Compound, Space group, System, Method, Remark, Result
Fe3 Mn8 Mo3 Pt16, "P4/mmm, tetragonal", -, ML-r2SCAN meta-GGA, -, estimated electronic band gap 0.00 eV
Cd3 Cs2 K4 Sb6 Sr3, "P-4m2, tetragonal", -, ML-r2SCAN+rVV10, -, ΔEf -0.76 eV atom⁻¹
ordered Mg0.2Cd0.8Se, "I-4, tetragonal", "selenium-on-cadmium antisite defect, in the growth that favours it most", ML-r2SCAN+rVV10 with HSE06 band edges, further charges may be stable, E_form (EF at midgap) 1.64 eV
Br6 Na1 Rb2 Ru1, "I4/m, tetragonal", -, ML-r2SCAN+rVV10, -, estimated electronic band gap 0.48 eV
Pr2O2S (01-11) on TlF (001), -, -, ML-r2SCAN+rVV10, this method failed a lab check, work of separation (WoS) 0.63 J/m²
Y2Ni2O5, Pmc21, -, ML-r2SCAN+U and HSE06, -, static k value 13.5
"SrHfxTi1−xO3 (x = 0.5)/LaGaO3 heterojunction, coherently strained to (001)-oriented LaAlO3", -, -, an ML model of a dielectric-dependent hybrid + spin-orbit coupling, this method failed a lab check, VBM of the first layer relative to the second layer -0.02 eV
In-Zn-Hf-O glass (cation ratio In:Zn:Hf = 69:24:7), -, -, ML-r2SCAN meta-GGA, a learned potential made the glass, zero-frequency dielectric constant 16.2
La1 Ni4 Zn1, "F-43m, cubic", -, ML-r2SCAN meta-GGA, -, plasma frequency 3.05 eV
ordered GaP0.75As0.25, "I-42m, tetragonal", at 300 K, ML-r2SCAN+rVV10, -, isotope-pure lattice thermal conductivity (LTC) 53 W/(m K)
Pa-3 SrN2O6(110) on P3221 SiO2(10-10), -, -, ML-r2SCAN+rVV10 with HSE06 band edges, -, VBM of the film relative to the substrate 0.20 eV
Ta-Ba-Ti-O glass (cation ratio Ta:Ba:Ti = 67:17:16), -, -, ML-r2SCAN meta-GGA, a learned potential made the glass, zero-frequency dielectric constant 19.1
Fm-3m VH2(111) on P3221 SiO2(10-10), -, -, ML-r2SCAN+rVV10 with HSE06 band edges, this method failed a lab check, n-SBH 3.47 eV
Bi9 Na16 Pb4 Zn3, "Fmmm, orthorhombic", -, ML-r2SCAN+rVV10, -, plasma frequency 2.08 eV
β-Al0.25In0.25Ga1.5O3/β-Al1.25In0.5Ga0.25O3 on β-Ga2O3(010), -, -, an ML model of a dielectric-dependent hybrid + spin-orbit coupling, this method failed a lab check, VBM of the first layer relative to the second layer 0.16 eV
Cr2 Ni1 Se4 (011), "C2/m, monoclinic", from the bulk band edges, ML-HSE06 hybrid DFT, -, IP 5.82 eV
As1 O6 Sb3, "R3m, rhombohedral", -, ML-HSE06+D3, -, ΔEf -1.26 eV atom⁻¹
VN on an AlN (000-1) substrate, -, -, ML-r2SCAN with HSE06 band edges, this method failed a lab check, n-SBH 3.04 eV
F1 In1 O2 Sn1, "C2, monoclinic", -, ML-HSE06 hybrid DFT, -, estimated electronic band gap 2.65 eV
Co1 Ga2 Pd4 Si1 (201), "Pbam, orthorhombic", -, ML-r2SCAN+rVV10, -, work function Φ 4.80 eV
I4/mmm K2HgO2(110) on P63/mmc MoS2(0001), -, -, ML-r2SCAN+rVV10, this method failed a lab check, work of separation (WoS) 0.32 J/m²
SiC2.2N0.8 glass (2.406 g/cm3), -, -, ML-r2SCAN+rVV10, a learned potential made the glass, formation energy per atom 0.07 eV atom⁻¹
film of Ag (111) on WSi-terminated W5Si3-type W5Si3 (110), -, -, ML-r2SCAN+rVV10, this method failed a lab check, interfacial cleavage energy 2.73 J/m²
Y3Au4Sb2, C2/m, -, ML-r2SCAN+rVV10, -, shear modulus G 37.4 GPa